# Predictions of a model fitted to DFT

[ML-r2SCAN] crystalline NbTaN2 in contact with a-HfSiO4, with 4.5 O/nm² at the interface (remark: a learned potential made the glass): unrelaxed work of separation = 3.1 J/m²
[ML-r2SCAN] largely disordered Re3Y in contact with a-Al2O3, with 2 O/nm² at the interface (remark: a learned potential made the glass): unrelaxed work of separation = 3.6 J/m²
[ML-r2SCAN] Zr3Hf in contact with a-Al2O3 (remark: a learned potential made the glass): unrelaxed work of separation = 3.7 J/m²
[ML-r2SCAN] crystalline Ni3W in contact with a-ZrO2 (remark: a learned potential made the glass): unrelaxed work of separation = 2.5 J/m²
[ML-r2SCAN] Ga3Mg in contact with a-HfO2, with 4.5 O/nm² at the interface (remark: a learned potential made the glass): unrelaxed work of separation = 3.2 J/m²
[ML-r2SCAN] crystalline Al3Ti in contact with a-Al2O3 (remark: a learned potential made the glass): unrelaxed work of separation = 1.7 J/m²
[ML-r2SCAN] IrW in contact with a-ZrO2 (remark: a learned potential made the glass): unrelaxed work of separation = 3.0 J/m²
[ML-r2SCAN] MnBi in contact with a-Al2O3, with 7 O/nm² at the interface (remark: a learned potential made the glass): unrelaxed work of separation = 1.8 J/m²
[ML-r2SCAN] W3Pt in contact with a-HfSiO4 (remark: a learned potential made the glass): unrelaxed work of separation = 1.6 J/m²
[ML-r2SCAN] CoTa on amorphous HfO2 (remark: a learned potential made the glass): unrelaxed work of separation = 3.2 J/m²
[ML-r2SCAN] FeLu on amorphous Al2O3 (remark: a learned potential made the glass): unrelaxed work of separation = 2.9 J/m²
[ML-r2SCAN] Be3Ta in contact with a-HfO2, with 4.5 O/nm² at the interface (remark: a learned potential made the glass): unrelaxed work of separation = 3.5 J/m²
[ML-r2SCAN] IrMg on amorphous Al2O3 (remark: a learned potential made the glass): unrelaxed work of separation = 2.1 J/m²
[ML-r2SCAN] crystalline Nb3YN4 in contact with a-HfSiO4, with 4.5 O/nm² at the interface (remark: a learned potential made the glass): unrelaxed work of separation = 3.0 J/m²
[ML-r2SCAN] crystalline NbZrN2 in contact with a-Al2O3, with 7 O/nm² at the interface (remark: a learned potential made the glass): unrelaxed work of separation = 4.0 J/m²
[ML-r2SCAN] Ti3Ta on amorphous HfO2 (remark: a learned potential made the glass): unrelaxed work of separation = 4.0 J/m²
[ML-r2SCAN] HfMo in contact with a-HfSiO4 (remark: a learned potential made the glass): unrelaxed work of separation = 2.7 J/m²
[ML-r2SCAN] Pt3Be in contact with a-ZrO2, with 7 O/nm² at the interface (remark: a learned potential made the glass): unrelaxed work of separation = 3.3 J/m²
[ML-r2SCAN] Mo3Ir in contact with a-ZrO2 (remark: a learned potential made the glass): unrelaxed work of separation = 3.0 J/m²
[ML-r2SCAN] crystalline Si3ScN4 in contact with a-ZrO2, with 2 O/nm² at the interface (remark: a learned potential made the glass): unrelaxed work of separation = 4.2 J/m²
[ML-r2SCAN] crystalline IrW in contact with a-ZrO2 (remark: a learned potential made the glass): unrelaxed work of separation = 3.1 J/m²
[ML-r2SCAN] TiV in contact with a-HfO2, with 4.5 O/nm² at the interface (remark: a learned potential made the glass): unrelaxed work of separation = 3.7 J/m²
[ML-r2SCAN] IrPt in contact with a-ZrO2, with 2 O/nm² at the interface (remark: a learned potential made the glass): unrelaxed work of separation = 2.1 J/m²
[ML-r2SCAN] crystalline Nb3Mo in contact with a-HfO2, with 7 O/nm² at the interface (remark: a learned potential made the glass): unrelaxed work of separation = 3.0 J/m²
[ML-r2SCAN] crystalline ZrPt in contact with a-HfSiO4 (remark: a learned potential made the glass): unrelaxed work of separation = 2.6 J/m²
[ML-r2SCAN] crystalline Mo3NbC4 in contact with a-HfSiO4 (remark: a learned potential made the glass): unrelaxed work of separation = 0.8 J/m²
[ML-r2SCAN] crystalline TaAlN2 in contact with a-Al2O3, with 4.5 O/nm² at the interface (remark: a learned potential made the glass): unrelaxed work of separation = 4.5 J/m²
[ML-r2SCAN] largely disordered Zn in contact with a-HfSiO4, with 2 O/nm² at the interface (remark: a learned potential made the glass): unrelaxed work of separation = 1.3 J/m²
[ML-r2SCAN] crystalline Hf3Pd in contact with a-HfO2 (remark: a learned potential made the glass): unrelaxed work of separation = 4.0 J/m²
[ML-r2SCAN] PtTi on amorphous Al2O3 (remark: a learned potential made the glass): unrelaxed work of separation = 2.7 J/m²
[ML-r2SCAN] Nb3W on amorphous SiO2 (remark: a learned potential made the glass): unrelaxed work of separation = 2.3 J/m²
[ML-r2SCAN] Re3W on amorphous ZrO2 (remark: a learned potential made the glass): unrelaxed work of separation = 3.0 J/m²